iodine in nickel at 650 K | ML-r²SCAN | grain-boundary segregation free energy ΔG$_{seg}$ -1.32 eV
amorphous Nb–Te–O (19.3 at.% Nb, 10.8 at.% Te and 69.9 at.% O) | ML-r2SCAN+rVV10 (remark: a learned potential made the glass) | Young's modulus (Y) 60 GPa
amorphous Si–Mg–O–N (24.6 at.% Si, 18.6 at.% Mg, 34.6 at.% O and 22.1 at.% N) | ML-HSE06 (remark: a learned potential made the glass) | predicted gap with tail states 4.12 eV
BaPt$_{2}$In (#187) | ML-r²SCAN | Drude plasma energy ħΩ_p 4.71 eV